ML HfSe₂ on a Ta(111) electrode
functional: ML-r2SCAN+rVV10
unrelaxed work of separation: 1.9 J/m²

Zr2Sc8GeSe9 in P31m
functional: ML-r2SCAN+rVV10
bulk modulus: 89 GPa

Ca2Y2O5 in R-3m
functional: ML-DD-r2SCANH with spin-orbit coupling
estimated band gap: 6.6 eV

Li₇PuO₆ in R3, N dopant on an O site
functional: ML-r2SCAN with HSE06 band edges
remark: further charges may be stable
transition level above valence band (0/-1): 2.0 eV

Ba₂SrCuTe₂Au in P2₁/c
functional: ML-r2SCAN meta-GGA
mean linear thermal expansion at 300 K: 17 ppm/K

Cs2CdP2O7 in P21/c, Cd and Cs on each other's sites, charge: 0
functional: ML-r2SCAN meta-GGA
energy to exchange two nearby atoms: 2.1 eV

Ti₂W₃Ta₅V₄ in P4/mmm, (110) face
functional: ML-DFT (PBEsol)
work function: 4.8 eV

GaN channel with an amorphous Ho₀.₆Sc₀.₄O₁.₅ dielectric
functional: ML-r2SCAN with hybrid band edges
remark: a learned potential made the glass; this method failed a lab check; 4f levels left out
electron barrier: 1.5 eV

C12H8CuN2O4 in Cc
functional: ML-G0W0 with spin-orbit coupling
estimated band gap: 3.9 eV

TlSiPO6 in P312
functional: ML-r2SCAN+rVV10
estimated band gap: 1.9 eV

Tm₂O₂S(0001) [P3̄m1]/ZnGa₂O₄(100) [Fd3̄m] interface
functional: ML-r2SCAN+rVV10
remark: this method failed a lab check
work of separation: 1.9 J/m²

HoMg(110) [Pm3̄m]/NaCl(110) [Fm3̄m] interface, coincidence cell 3
functional: ML-r2SCAN+rVV10
remark: this method failed a lab check
work of separation: 0.7 J/m²

spiroffite (Mn₂Te₃O₈), (110) face
functional: an ML model of the study of adsorption in HSE06 (starting from r2SCAN's structures)
adsorption energy of H by HSE06: 0.2 eV

SrMg₃In₂ in P6₃/mmc
functional: ML-r2SCAN meta-GGA
estimated band gap: 0.0 eV

melt-quenched amorphous Si-As-Te (24 at.% As and 19 at.% Te, balance Si)
functional: ML-r2SCAN+D3
remark: a learned potential made the glass
formation energy: -0.1 eV/atom

SrAg₂GeS₄ in Ama2
functional: ML-HSE06+D3
estimated band gap: 2.1 eV